Rough figures, taken from calculations and perturbed at random

baddeleyite-type hafnium oxide, Lu_Hf–Sn_Hf by approximate HSE06 hybrid DFT → complex binding energy (Lu_Hf^0 + Sn_Hf^0 -> (Lu_Hf-Sn_Hf)^0, energy released on pairing) -0.29 eV
sapphire (alumina), C_Al–Mg_Al by approximate HSE06 hybrid DFT → complex binding energy (C_Al^+ + Mg_Al^0 -> (C_Al-Mg_Al)^+, energy released on pairing) 0.9 eV
monoclinic zirconia, Nb_Zr–Y_Zr by approximate HSE06 hybrid DFT → complex binding energy (Nb_Zr^- + Y_Zr^- -> (Nb_Zr-Y_Zr)^2-, energy released on pairing) 0.1 eV